Estimated by a model fitted to DFT

Rb2Se (110)/KTaO3 (110) by surrogate r²SCAN+rVV10 -> ideal work of separation 0.78 J m⁻²
CoSn2 (100)/TaP (101) by surrogate r²SCAN+rVV10 -> ideal work of separation 1.89 J m⁻²
Cmcm Hf3AlN(001) on P63/mmc TaS2(0001) by surrogate r²SCAN+rVV10 -> ideal work of separation 2.74 J m⁻²
In (101)/Bi2O2Se (112) by surrogate r²SCAN+rVV10 (remark: this method failed a lab check: work of separation) -> ideal work of separation 0.83 J m⁻²
Sc (0001) in contact with TiSi-terminated Ti5Si3 (10−11) by surrogate r²SCAN+rVV10 (remark: this method has passed no lab check, and failed one on pairs that react) -> ideal work of separation 3.15 J m⁻²
MgAu (100)/Ga (100) by surrogate r²SCAN+rVV10 -> ideal work of separation 1.75 J m⁻²
ScSe (100)/SrSb2O6 (10-12) by surrogate r²SCAN+rVV10 (remark: this method failed a lab check: work of separation) -> ideal work of separation 2.16 J m⁻²
Fm-3m Cu(100) on Pm-3m Ca3SnO(100) by surrogate r²SCAN+rVV10 (remark: this method failed a lab check: work of separation) -> ideal work of separation 1.19 J m⁻²
Ru (0001)/ZrSi2 (021) by surrogate r²SCAN+rVV10 -> ideal work of separation 4.19 J m⁻²
Ni3Se2 (01-12)/V2AlC (10-10) by surrogate r²SCAN+rVV10 -> ideal work of separation 1.49 J m⁻²
K (110)/Ru2Si (010) by surrogate r²SCAN+rVV10 -> ideal work of separation 1.23 J m⁻²
ScRh3 (110)/PdCoO2 (0001) by surrogate r²SCAN+rVV10 -> ideal work of separation 4.28 J m⁻²
R-3m KNdTe2(10-11) on Fm-3m MgS(100) by surrogate r²SCAN+rVV10 -> ideal work of separation 0.24 J m⁻²
Ac (110)/Cr (110) by surrogate r²SCAN+rVV10 -> ideal work of separation 2.23 J m⁻²
BaAu2O4 (110)/Te2O5 (001) by surrogate r²SCAN+rVV10 -> ideal work of separation 1.13 J m⁻²
BiOI (001)/CeO2 (110) by surrogate r²SCAN+rVV10 -> ideal work of separation 0.36 J m⁻²
Bi2Te2S (0001)/PrCuS2 (001) by surrogate r²SCAN+rVV10 -> ideal work of separation 0.27 J m⁻²
HfSiS (001)/Pr2O2S (0001) by surrogate r²SCAN+rVV10 (remark: this method failed a lab check: work of separation) -> ideal work of separation 0.57 J m⁻²
TiH2 (112)/BiAlO3 (11-20) by surrogate r²SCAN+rVV10 (remark: this method failed a lab check: work of separation) -> ideal work of separation 2.26 J m⁻²
Cu3Al (100)/ZnSe (110) by surrogate r²SCAN+rVV10 (remark: this method failed a lab check: work of separation) -> ideal work of separation 0.9 J m⁻²
Mo5Si3 (110)/TmAu (100) by surrogate r²SCAN+rVV10 -> ideal work of separation 3.35 J m⁻²
Ta6S (10-1)/Al4C3 (0001) by surrogate r²SCAN+rVV10 (remark: this method failed a lab check: work of separation) -> ideal work of separation 1.76 J m⁻²
Pt2Si3 (10-10)/Cu2S (101) by surrogate r²SCAN+rVV10 (remark: this method failed a lab check: work of separation) -> ideal work of separation 1.61 J m⁻²
Sc (0001) in contact with GaN (10−10) by surrogate r²SCAN+rVV10 (remark: this method failed its lab check) -> ideal work of separation 3.14 J m⁻²